Approximate values from a learned model (not calculations)

ML-r2SCAN run on ZrNiB₄ in No. 55 finished: elastic constant (C33) = 433 GPa
ML-r2SCAN run on Bi6MnO12 in P21 finished: elastic constant (C33) = 103 GPa
ML-r2SCAN run on TiAgAu₂ in No. 123 finished: elastic constant (C33) = 167 GPa
ML-r2SCAN run on Y6CoBi2 in P-62m finished: elastic constant (C33) = 85 GPa
ML-r2SCAN and HSE06 run on Dy₃FeCoS₇ in No. 173 finished: elastic constant (C33) = 116 GPa
ML-r2SCAN+rVV10 run on RuGa2H4 in P-42m finished: elastic constant (C33) = 130 GPa
ML-r2SCAN run on Zr₅NbNi₄ in No. 107 finished: elastic constant (C33) = 187 GPa
ML-r2SCAN+U+rVV10 run on InNpSbF₆ in No. 143 finished: elastic constant (C33) = 25 GPa
ML-r2SCAN run on Sr₂Pd₆Si in No. 12 finished: elastic constant (C33) = 147 GPa
ML-r2SCAN run on Ca₃YAg₈ in No. 97 finished: elastic constant (C33) = 97 GPa
ML-r2SCAN run on BaCaZn₄Sn₂ in No. 187 finished: elastic constant (C33) = 72 GPa
ML-r2SCAN run on Hf₂V₂Te₃Pt₆Se₇ in No. 43 finished: elastic constant (C33) = 101 GPa